{"formula": "ZnCl2(010)/LiRhO2(0001) heterostructure", "xc": "ML-r2SCAN+rVV10 with HSE06 band edges", "valence band offset (ZnCl2 relative to LiRhO2) [eV]": -3.17}
{"formula": "tetragonal KAlCo2Ni3Ge3", "sg": "P4/nmm, #129", "case": "(001) face", "xc": "ML-DFT-r2SCAN", "γ_surf [J/m²]": 0.18}
{"formula": "hexagonal CaNi3BPdPt3", "sg": "P6/mmm, #191", "case": "(11-21) face", "xc": "ML-DFT-r2SCAN", "E_vac − EF [eV]": 4.54}
{"formula": "a-B2O3-Ta2O5-K2O (30 mol% Ta2O5 and 17 mol% K2O, balance B2O3)", "xc": "ML-r2SCAN+rVV10", "remark": "a learned potential made the glass", "volumetric mass density [g/cm3]": 4.28}
{"formula": "orthorhombic Hf10MnZn8Fe intermetallic", "sg": "Cmcm, #63", "case": "V_Zn^{0}, Zn-rich", "xc": "ML-DFT-r2SCAN", "defect formation enthalpy ΔHf [eV]": 1.68}
{"formula": "Ti2InN(0001) deposited on AlSb(110)", "xc": "ML-r2SCAN+rVV10 with HSE06 band edges", "remark": "this method failed a lab check", "ΦBn [eV]": 0.77}
{"formula": "junction between In0.375Al0.0625Ga0.5625As and In0.375Ga0.625As on a (110) InP substrate", "xc": "ML-HSE06 + spin-orbit coupling", "remark": "this method failed a lab check", "valence band offset (In0.375Al0.0625Ga0.5625As relative to In0.375Ga0.625As) [eV]": -0.04}
{"formula": "triclinic C4H15N5O5S", "sg": "P-1, #2", "xc": "ML-r2SCAN+rVV10", "shear elastic modulus [GPa]": 8.1}
{"formula": "SrGa4(112)/LiNbO2(0001) interface", "xc": "ML-r2SCAN+rVV10", "remark": "this method failed a lab check", "W_sep [J/m²]": 0.76}
{"formula": "orthorhombic CdB5O7F3", "sg": "Cmc21, #36", "case": "(100) face", "xc": "ML-DFT-r2SCAN", "ionisation energy [eV]": 8.73}
{"formula": "monoclinic W5Pt intermetallic", "sg": "C2/m, #12", "case": "(111) face", "xc": "ML-DFT-r2SCAN", "γ_surf [J/m²]": 3.23}
{"formula": "tetragonal SO2", "sg": "P42/mbc, #135", "case": "(110) face, from the bulk band edges", "xc": "ML-r2SCAN+rVV10", "ionisation energy [eV]": 8.00}
{"formula": "Nb3Si2(110)/HfSe3(10-1) interface, coincidence cell 4", "xc": "ML-r2SCAN+rVV10", "remark": "this method failed a lab check", "W_sep [J/m²]": 2.65}
{"formula": "junction between Zn0.1875Mg0.8125Se and AlAs0.4375Sb0.5625 on a (001) GaSb substrate", "xc": "ML-HSE06 + spin-orbit coupling", "remark": "this method failed a lab check", "conduction band offset (AlAs0.4375Sb0.5625 relative to Zn0.1875Mg0.8125Se) [eV]": 0.13}
{"formula": "monoclinic yttrium molybdenum nitride (YMoN3)", "sg": "C2/c, #15", "case": "V_N", "xc": "ML-DD-RSH-CAM", "remark": "further charges may be stable", "trap level Et − Ev (0/+) [eV]": 2.51}
{"formula": "orthorhombic NaLi2CuSbO4", "sg": "Cmcm, #63", "xc": "ML-DFT-r2SCAN", "shear elastic modulus [GPa]": 37.0}
{"formula": "Ti2WAl", "sg": "P4/mmm", "xc": "ML-DFT-r2SCAN", "shear elastic modulus [GPa]": 75}
{"formula": "GaN(000-1)–VH2 interface", "xc": "ML-DFT-r2SCAN", "interfacial energy γ [J/m²]": 0.84}
{"formula": "orthorhombic yttrium scandium oxide (Y3ScO6)", "sg": "Cmc21, #36", "case": "Ni_Sc", "xc": "ML-r2SCAN with HSE06 band edges", "remark": "further charges may be stable", "trap level Et − Ev (0/+) [eV]": 1.05}
{"formula": "orthorhombic BaSeHF2", "sg": "Pbam, #55", "xc": "ML-DFT-r2SCAN", "formation energy [eV atom⁻¹]": -2.55}
{"formula": "amorphous Zn73In14Sn13 oxide", "xc": "ML-DFT-r2SCAN", "remark": "a learned potential made the glass", "DC dielectric constant": 13.9}
{"formula": "orthorhombic scandium vanadium silicide (Sc2V3Si4)", "sg": "Cmmm, #65", "xc": "ML-DFT-r2SCAN", "formation energy [eV atom⁻¹]": -0.71}
{"formula": "WPdSb4", "sg": "P2/m", "xc": "ML-DFT-r2SCAN", "shear elastic modulus [GPa]": 51}
{"formula": "junction between Al0.5Ga0.5As0.5625Sb0.4375 and In0.0625Ga0.9375P0.3125Sb0.6875 on a (001) GaAs substrate", "xc": "ML-HSE06 + spin-orbit coupling", "remark": "this method failed a lab check", "conduction band offset (In0.0625Ga0.9375P0.3125Sb0.6875 relative to Al0.5Ga0.5As0.5625Sb0.4375) [eV]": -0.09}